formula  symmetry  system  theory  remark  result
triclinic C₁₂H₁₈MnO₁₄S₂  P-1  -  ML-HSE  -  E_form -0.73 eV atom⁻¹
orthorhombic Sc₂Ti₃TeO₁₀  Fdd2  -  ML-r²SCAN  without LO-TO splitting  highest optical phonon frequency at Γ 788 cm-1
Hf–Zr–Si–O–N glass (24.2 at.% Hf, 10.6 at.% Zr, 3 at.% Si, 35.5 at.% O and 26.7 at.% N)  -  -  ML-r²SCAN  a learned potential made the glass  εs 24.2
triclinic Y₁₁LiNb₃ReO₂₈  P1  -  ML-HSE  -  predicted bandgap energy 3.30 eV
rhombohedral AcSb₂₆AlSe₁₈S₃(0001) slab  R3  -  ML-RPBE  -  ΔE_ads(OH) at the RPBE level 0.30 eV
trigonal CeCaI₆  P-31m  -  ML-HSE  -  predicted bandgap energy 1.69 eV
orthorhombic AuAlTe₂  Ibam  F replacing Te  ML-HSE  further charges may be stable  transition level ε(1+/0) measured from the VBM 0.98 eV
LiScSnS3  Imm2  (010) surface  ML-r2SCAN+rVV10  -  γ_surf 0.47 J/m2